Mg2Pd5Te (Pbam) by ML-r2SCAN => ratio of bulk to shear moduli (K/G) 3.66
Ba3Bi2CoO9 (P-3m1) by ML-r2SCAN => ratio of bulk to shear moduli (K/G) 1.73
La4Cu6GeSbP6 (C2/m) by ML-r2SCAN => ratio of bulk to shear moduli (K/G) 1.90
CIPSe (R-3) by ML-r2SCAN+rVV10 => ratio of bulk to shear moduli (K/G) 1.74
Ta6W5Rh (Immm) by ML-r2SCAN+rVV10 => ratio of bulk to shear moduli (K/G) 2.49
La3MnPt2 (Cmmm) by ML-r2SCAN => ratio of bulk to shear moduli (K/G) 3.37
La3AuO6 (P2/m) by ML-r2SCAN => ratio of bulk to shear moduli (K/G) 2.78
CrNiAg9Ge3 (Pm) by ML-r2SCAN => ratio of bulk to shear moduli (K/G) 3.78
ZnSiNi2GeRh (P4/mmm) by ML-r2SCAN => ratio of bulk to shear moduli (K/G) 3.22
Sr3Ga2As4 (C2/c) by ML-r2SCAN => ratio of bulk to shear moduli (K/G) 1.65
Ac4ZrCN4O4 (P-3m1) by ML-r2SCAN => ratio of bulk to shear moduli (K/G) 3.28
Hf2Rh3Ni3 (Pmmm) by ML-r2SCAN => ratio of bulk to shear moduli (K/G) 2.05